Learned estimates of DFT results for possibly hypothetical materials.

With an ML model of the study of adsorption in HSE06 (starting from r²SCAN's structures), we obtain for the (001) surface of BaTa2O6 (Pbam) a CO adsorption energy (HSE06) of -0.23 eV.
Calculations on a Mo$_3$Ga(100) slab (No. 223) with ML-RPBE yield an E$_{ads}$(C) from RPBE of 1.52 eV.
Calculations on a Bi$_2$RhPt$_2$(001) slab (No. 139) with ML-RPBE yield an E$_{ads}$(S) from RPBE of 0.09 eV.
With ML-BEEF-vdW, on RPBE's structures, we obtain for the (130) surface of Hf2TiAlN (Cmcm) an energy of adsorption E$_{ad}$ of oxygen at the BEEF-vdW level of -3.01 eV.